Please note that all values here are machine-learned estimates of the indicated method's results, not actual calculations or measurements. Some random noise has been added.

Based on surrogate hybrid DFT (HSE06), the binding energy Eb (> 0 is attractive) for neutral defects for Bi on Al's site next to Sc on La's site in rhombohedral LaAlO3 (R-3c) is estimated at about 1.94 eV.
When the nearest-neighbour pair of a single cobalt adatom and calcium on the Mo sublattice in ML MoS$_{2}$ is treated with surrogate hybrid DFT (HSE06), the binding energy (separated minus paired, all defects neutral) is about 2.6 eV.
In surrogate hybrid DFT (HSE06), the Eb (neutral defects, positive means attraction) associated with the (Pd_Sn + Zr_i) complex in rutile SnO2 (P4_2/mnm, tetragonal) is 3.99 eV.
In the surrogate hybrid DFT (HSE06) description of oxygen substituting for Se adjacent to one silicon atom in place of a host Se atom in ML MoSe$_{2}$, the pairing energy (isolated neutral defects minus neutral pair, positive if bound) is about 0.1 eV.
For a system consisting of a Se–P defect pair (Se_N–P_N) in zinc-blende BN, the surrogate hybrid DFT (HSE06) E_bind (isolated defects minus complex) for neutral pair from neutral constituents is 1.22 eV.
Surrogate hybrid DFT (HSE06) predicts the binding energy (positive if they attract) (between neutral defects) for V_Ga–Cu_i in CuAu-I ordered InGaAs2 (P-4m2, an ordered alloy) to be 2.5 eV.
The surrogate hybrid DFT (HSE06) prediction for the binding energy for neutral pair from neutral constituents (> 0 is attractive) of a defect pair of an interstitial Co atom and an interstitial N atom in rutile tin(IV) oxide (P42/mnm) is about 2.8 eV.
The surrogate hybrid DFT (HSE06) pair binding energy (neutral defects, > 0 is attractive) for vanadium on the Sn site adjacent to the S interstitial in α-stannous oxide is 2.2 eV.
The E_b for neutral defects (isolated defects minus complex) obtained with surrogate hybrid DFT (HSE06) for the S_O–La_N center in orthorhombic disilicon dinitride oxide (Cmc2₁, no. 36) is 0.66 eV.
As for a complex of a Mg atom occupying an Al lattice site and an Al self-interstitial in AlN, the binding energy (positive if they attract) (between neutral defects) with surrogate hybrid DFT (HSE06) comes out at about 5.2 eV.
Going by surrogate hybrid DFT (HSE06), the complex binding energy (neutral defects, isolated defects minus complex) for the N_i–W_Si pair in 4H-SiC (No. 186) should be 2.44 eV.
The value we adopt for the surrogate hybrid DFT (HSE06) complex binding energy (sum of the two neutral formation energies minus that of the neutral pair) of a defect pair in ML MoTe$_{2}$ with an adsorbed ruthenium atom next to one copper atom in place of a host Te atom is about 1.6 eV.
